Values estimated by a neural network for real and hypothetical materials

amorphous P0.8Sr0.2O2.2 on 4H-SiC / ML-r2SCAN with hybrid band edges (remark: a learned potential made the glass; this method failed a lab check) / conduction-band offset ΔE_c (P0.8Sr0.2O2.2 relative to 4H-SiC): 4.2 eV
SnRh5Mn2 (space group No. 55) / ML-r2SCAN / estimated energy gap: 0.0 eV
MgGe2 (space group P2/m) / ML-r2SCAN / estimated energy gap: 0.0 eV
silicon(IV) oxide (SiO2) (space group No. 182), O vacancy hopping, ion charge: -2, path: the easiest / ML-r2SCAN on a learned potential's paths / migration barrier: 1.0 eV
amorphous Al53P31Na16 oxide / ML-r2SCAN (remark: a learned potential made the glass) / static dielectric constant: 6.0
MgBaF(112) (space group No. 129) / ML-r2SCAN / workfunction: 2.2 eV
MgS1−xTex (x = 0.5625)/AlAs1−xSbx (x = 0.6875) heterojunction, pseudomorphic on GaSb(001) / ML-HSE06 + spin-orbit coupling (remark: this method failed a lab check) / barrier height for holes going from MgS0.4375Te0.5625 to AlAs0.3125Sb0.6875: -1.3 eV
Ru8Pd2Ga3Mn3Y8 (space group No. 166) / ML-r2SCAN / incompressibility: 125 GPa